Estimates for ideal, clean interfaces

ML-estimated r2SCAN+rVV10 predicts that the MnBi(10-10)/Sc<sub>2</sub>Te<sub>3</sub>(001) interface (remark: this method failed a lab check: work of separation) has a work of separation per unit area of 0.97 J/m².
ML-estimated r2SCAN+rVV10 predicts that the ZrTe<sub>2</sub>(0001)/BaI<sub>2</sub>(001) interface (remark: this method failed a lab check: work of separation) has a work of separation per unit area of 0.23 J/m².